Machine-learning estimates, not calculations

Q: What does ML-estimated HSE06 give for Ag on Zn's site next to Ta on Ga's site in InGaZnO4 (space group P2/m) (an ordered alloy) (remark: shallow levels aren't counted)?
A: The (+/2+) CTL above the VBM is 0.35 eV.